{"formula": "monolayer WSSe (Se side down) supported on Tl(0001)", "xc": "ML-r2SCAN+rVV10", "energy per unit area to separate the interface into unrelaxed slabs [J m⁻²]": 0.41}
{"formula": "Y5CN4", "sg": "I4/mmm", "xc": "ML-DFT (r2SCAN)", "mean linear CTE at 300 K [10⁻⁶/K]": 8.5}
{"formula": "Au2SrP4", "sg": "I4/mmm", "xc": "ML-DFT (r2SCAN)", "predicted band-gap energy [eV]": 0.00}
{"formula": "CuNd2O4", "sg": "I4/mmm", "xc": "ML-DFT (r2SCAN)", "clamped-ion dielectric permittivity ε(∞)": 5.74}
{"formula": "ZnMgGe2As4", "sg": "I-4", "case": "antisite Ge on the Mg sublattice (Ge_Mg)", "xc": "ML-r2SCAN+rVV10 with HSE06 band edges", "remark": "further charges may be stable", "(+/0) level relative to the valence band maximum [eV]": 1.01}
{"formula": "Ba4SiI4", "sg": "C2/m", "xc": "ML-r2SCAN+rVV10", "m_e* [m_0]": 0.52}
{"formula": "Ra2La2O5", "sg": "Cmce", "xc": "ML-DFT (r2SCAN)", "low-frequency dielectric constant": 36.7}
{"formula": "Ti3Cu4 contact on c-BN(001)", "xc": "ML-r2SCAN with HSE06 band edges", "remark": "this method failed a lab check", "n-SBH [eV]": 3.10}
{"formula": "ZnCuPd", "sg": "Cmcm", "xc": "ML-DFT (r2SCAN)", "heat of formation [eV per atom]": -0.32}
{"formula": "melt-quenched amorphous Zr24Ta5.5Ge2.9O67.6", "xc": "ML-DFT (r2SCAN)", "remark": "a learned potential made the glass", "dielectric constant κ (static)": 21.4}
{"formula": "V2Ti11KO23", "sg": "R3", "case": "300 K", "xc": "ML-r2SCAN+U", "phonon thermal conductivity of the isotopically pure crystal [W/(m K)]": 4.5}
{"formula": "melt-quenched amorphous Si23.9Bi11.3O64.8", "xc": "ML-r2SCAN+rVV10", "remark": "a learned potential made the glass", "density (d) [g/cm³]": 4.50}
{"formula": "Bi", "sg": "C2/m", "case": "Ba at infinite dilution", "xc": "ML-r2SCAN+rVV10", "solution energy relative to the elemental solute [eV]": -1.81}
{"formula": "Al0.375Ga0.625As0.0625Sb0.9375–In0.4375Al0.5625As heterointerface on a (001) In0.3125Ga0.6875Sb substrate", "xc": "ML-HSE06 + SOC", "remark": "this method failed a lab check", "valence-band edge of the first layer above that of the second layer [eV]": 0.45}
{"formula": "ScNa3F6(2-1-13) surface", "sg": "R3", "xc": "ML-DFT (r2SCAN)", "ionisation energy [eV]": 8.24}
{"formula": "film of largely disordered Sc3Tc on a-HfO2", "xc": "ML-DFT (r2SCAN)", "remark": "a learned potential made the glass; this method failed a lab check", "effective gate work function φ_m,eff [eV]": 3.40}
{"formula": "Cs2WO3F4", "sg": "Cc", "xc": "ML-hybrid DFT (HSE06)", "predicted band-gap energy [eV]": 5.00}
{"formula": "RhSn2ScLa2O10", "sg": "P-4m2", "xc": "ML-r2SCAN+U", "effective mass of a hole (m*_h) [m_0]": 4.3}
{"formula": "amorphous Ga–As–S (27 at.% Ga, 31 at.% As and 42 at.% S)", "xc": "ML-r2SCAN+D3", "remark": "a learned potential made the glass", "formation energy E_f [eV per atom]": -0.38}
{"formula": "CuHf15Ge16(010) surface", "sg": "Cm", "xc": "ML-RPBE", "adsorption energy of CO calculated with the RPBE functional [eV]": -1.38}
{"formula": "CdMnTe2", "sg": "R3m", "case": "Mn diffusing interstitially, ion charge: 2, path: the easiest", "xc": "ML-HSE06 on a learned potential's paths", "migration energy ΔE_m [eV]": 0.74}
{"formula": "Cu3Pt4Mn", "sg": "P3_2", "xc": "ML-DFT (r2SCAN)", "resistivity ρ at 300 K [uOhm cm]": 21.8}
{"formula": "V5Cs3O14", "sg": "P31m", "case": "antisite O on the vanadium sublattice (O_V), under the most favorable growth conditions for the defect", "xc": "ML-r2SCAN with HSE06 band edges", "remark": "further charges may be stable", "formation energy with the Fermi level at midgap [eV]": 4.26}
{"formula": "NiBaGe3(1-10) surface", "sg": "P1", "xc": "ML-DFT (r2SCAN)", "specific surface energy [J m⁻²]": 0.70}